ML estimates for possibly hypothetical materials:

titanium diselenide (0001) [P-3m1] on a hafnium ditelluride (0001) [P-3m1] substrate by ML-r2SCAN+rVV10 (remark: this method failed a lab check) -> work of interfacial separation 0.29 J/m2
HZO(001) [P2<sub>1</sub>] [ferroelectric hafnia (100)] on a boron subarsenide (0001) [R-3m] substrate, lattice match 2 by ML-r2SCAN+rVV10 (remark: this method failed a lab check) -> work of interfacial separation 2.79 J/m2
P63/mmc WB2(0001) on P63mc AlN(11-20) by ML-r2SCAN+rVV10 (remark: this method failed a lab check) -> work of interfacial separation 2.94 J/m2
thallium indium disulfide (0001) [P6<sub>3</sub>/mmc] on a silicon(100) [Fd-3m] substrate by ML-r2SCAN+rVV10 (remark: this method failed a lab check) -> work of interfacial separation 0.74 J/m2
sodium(100) [Im-3m] on a barium trisulfide (001) [P-42<sub>1</sub>m] substrate by ML-r2SCAN+rVV10 (remark: this method failed a lab check) -> work of interfacial separation 1.67 J/m2
RbLuO<sub>2</sub>(0001) [R-3m] on a potassium antimonide (0001) [P6<sub>3</sub>/mmc] substrate by ML-r2SCAN+rVV10 (remark: this method failed a lab check) -> work of interfacial separation 0.68 J/m2
molybdenum disilicide (101) [I4/mmm] on an iron diselenide (001) [Pnnm] substrate by ML-r2SCAN+rVV10 (remark: this method failed a lab check) -> work of interfacial separation 1.82 J/m2
calcium telluride (100) [Fm-3m] on a carbon(0001) [P6<sub>3</sub>/mmc] substrate by ML-r2SCAN+rVV10 (remark: this method failed a lab check) -> work of interfacial separation 0.30 J/m2